Machine-learning estimates, not calculations

Q: What does estimated HSE06 give for the K_In-V_In pair in bixbyite In2O3 (space group Ia-3)?
A: The neutral complex dissociation energy is 2.59 eV.

Task: estimate the ML-HSE06 result for Li occupying one Zn site and the C-on-O substitution side by side in B4 ZnO.
Answer: charge-conserving binding energy for C_O(+1) + Li_Zn(-1) → C_O–Li_Zn(0) 1.11 eV

Task: estimate the ML-HSE06 result for vacancy-mediated chlorine diffusion in Al2O3 (space group C2/m) (θ-phase, on O's site, paired with a vacancy of O, charge -1).
Answer: long-range migration barrier 4.67 eV

Task: estimate the surrogate HSE06 result for Zn migration by the vacancy mechanism in SiC (space group F-43m) (3C, on C's site, paired with a vacancy of C, charge -4).
Answer: migration barrier 4.87 eV

Q: What does ML-HSE06 give for a Si atom occupying a Hf site next to Sr on the Zr site in HfZrO4 (space group Pc) (an ordered alloy)?
A: The binding energy at E_F = the conduction band's bottom is -0.44 eV.

Task: estimate the ML-predicted HSE06 result for Lu substituting for Hf adjacent to a vacant Hf site in polar orthorhombic HfO2.
Answer: energy lowering upon pairing, Lu_Hf(-1) + v_Hf(0) → Lu_Hf–v_Hf(-1) 0.32 eV

Task: estimate the surrogate HSE06 result for a lithium atom occupying a germanium site paired with titanium replacing a germanium atom in rutile GeO2 (space group P42/mnm) (remark: shallow levels aren't counted).
Answer: 0/-1 charge-state transition energy above the VBM 0.89 eV

Q: What does surrogate HSE06 give for the 1NN complex of Pt on the Si sublattice with Cr at an interstitial site in diamond cubic Si (remark: shallow levels aren't counted)?
A: The E_C − ε(+1/0) is 0.78 eV.

Q: What does ML-predicted HSE06 give for the nearest-neighbour configuration of the Ni_i defect and an interstitial Na atom in C (space group Fd-3m) (remark: shallow levels aren't counted)?
A: The +2/+1 level relative to the VBM is 0.99 eV.

Task: estimate the surrogate HSE06 result for C in interstitial configuration [+4] in ZrO2 (tetragonal).
Answer: migration energy 1.46 eV

Task: estimate the estimated HSE06 result for B substituting for Al next to an extra, interstitial C atom in wurtzite AlN.
Answer: binding energy for B_Al(0) + C_i(0) → B_Al–C_i(0) 1.86 eV

Task: estimate the surrogate HSE06 result for an interstitial Fe atom immediately neighbouring F occupying one O site in crystalline InGaZnO4, with Ga and Zn ordered in rows (remark: shallow levels aren't counted).
Answer: location of ε(+2/+1) above the valence band edge 2.33 eV

Task: estimate the ML-predicted HSE06 result for substitutional F on the P sublattice next to a Be interstitial in zinc-blende GaP.
Answer: binding energy evaluated at mid-gap 1.57 eV

Q: What does ML-HSE06 give for a Cl_S substitution beside B in place of one Mo atom in 2H-MoS2?
A: The binding energy (positive if they attract) (between neutral defects) is 1.85 eV.

Task: estimate the estimated HSE06 result for K occupying one Si site directly beside an extra H atom between lattice sites in β-Si3N4.
Answer: binding energy in the neutral charge state 4.9 eV

Q: What does ML-predicted HSE06 give for interstitial F next to interstitial Ni in rhombohedral LaAlO3 (remark: shallow levels aren't counted)?
A: The location of ε(+2/+1) above the valence band edge is 1.16 eV.

Task: estimate the surrogate HSE06 result for the Al_Ga substitutional defect paired with a single Se atom replacing As at nearest-neighbour distance in zinc-blende GaAs (space group F-43m).
Answer: binding energy, neutral complex from neutral partners 0.03 eV

Q: What does ML-HSE06 give for Re on the B site next to a H_i interstitial in cubic BAs?
A: The binding energy for all-neutral constituents is 1.56 eV.

Q: What does ML-HSE06 give for interstitial Be next to interstitial H in wurtzite GaN?
A: The association energy for Be_i(+2) + H_i(+1) → Be_i–H_i(+3) is -0.73 eV.

Q: What does ML-estimated HSE06 give for the N_O-P_O complex in β-Ga2O3?
A: The binding energy (positive if they attract) (N_O(+1) + P_O(+3) → N_O–P_O(+4)) is 2.45 eV.

Task: estimate the surrogate HSE06 result for a vanadium interstitial complexed with a Mn interstitial in anatase TiO₂.
Answer: pair binding energy ((Mnᵢ–vanadiumᵢ)[+2] from Mnᵢ[+1] + vanadiumᵢ[+1], energy released on pairing) 0.59 eV

Q: What does ML-HSE06 give for a nearest-neighbor pair of a V_Hf vacancy and K in place of one Si atom in HfSiO4 (space group I41/amd)?
A: The binding energy (Fermi level at the conduction band's bottom) is -1.47 eV.

Task: estimate the ML-HSE06 result for a chlorine atom at an interstitial site paired with a Cu_i interstitial in rock-salt MgO (remark: shallow levels aren't counted).
Answer: +1/0 level, VBM-referenced 3.87 eV

Q: What does surrogate HSE06 give for a single B atom replacing N and W occupying one B site side by side in h-BN (space group P63/mmc) (remark: shallow levels aren't counted)?
A: The location of ε(0/-1) above the valence band edge is 3.98 eV.